Output of a DFT surrogate for materials that may not exist (not calculations).

Task: estimate the ML-DFT (r2SCAN) result for Ce2CoZn8 (P4/mmm, tetragonal).
Answer: elastic stiffness constant C44 48.8 GPa

Task: estimate the ML-DFT (r2SCAN) result for Pd4Zn2CuSb (P4/mmm, tetragonal).
Answer: CIELAB lightness 76.9

Task: estimate the ML-DFT (r2SCAN) result for TaRh6Ge3P (P-6m2, hexagonal).
Answer: universal anisotropy index A^U 0.152

Task: estimate the ML-r²SCAN+U result for Ra2CoMoO6 (Fm-3m, cubic).
Answer: estimated energy gap including spin-orbit interaction 2.16 eV

Task: estimate the ML-r²SCAN+rVV10 result for RbGeF5 (P4/mmm, tetragonal).
Answer: splitting of the top two valence bands 0.016 eV

Task: estimate the ML-DFT (r2SCAN) result for Ca2GaGe5Ir3Ru3 (P1, triclinic).
Answer: energy of cohesion 5.27 eV/atom

Task: estimate the ML-r²SCAN+rVV10 result for the (010) face of PO2 (Cm, monoclinic).
Answer: E_SS − E_V (filled surface states) 0.58 eV

Task: estimate the ML-DFT (r2SCAN) result for P3Co4Al (P4/mmm, tetragonal).
Answer: lowest plasmon excitation energy 22.4 eV

Task: estimate the ML-DFT (r2SCAN) result for SrBaF4 (P4/mmm, tetragonal).
Answer: hydrostatic bulk modulus 66 GPa

Task: estimate the ML-hybrid DFT (HSE06) result for the (010) surface of Y2S3 (Fddd) (from the bulk band edges).
Answer: EA 3.53 eV

Task: estimate the ML-DFT (r2SCAN) result for Co2RhInSn2 (Cmmm, orthorhombic).
Answer: spin polarisation at the Fermi level -5 %

Task: estimate the ML-DFT (r2SCAN) result for PuV8Si4 (P-3m1, trigonal).
Answer: imaginary part of the interband dielectric function at 2 eV 26.5

Task: estimate the ML-hybrid DFT (HSE06) result for Zn2(NH2)Cl3 (Pmmn, orthorhombic).
Answer: estimated E_g (direct) 5.29 eV

Task: estimate the ML-hybrid DFT (HSE06) result for BaSrMgSeO6 (F-43m, cubic).
Answer: electronic polarisability 13.2 Å³ per formula unit

Task: estimate the ML-DFT (r2SCAN) result for Ca4Sb3 (R-3m, rhombohedral).
Answer: position of the reflectivity dip 672 nm

Task: estimate the ML-DFT (r2SCAN) result for Ca2NiZn4Ga3 (P-4m2, tetragonal).
Answer: product of resistivity and electron mean free path along the most favourable axis 10.6 ×10⁻¹⁶ Ω m²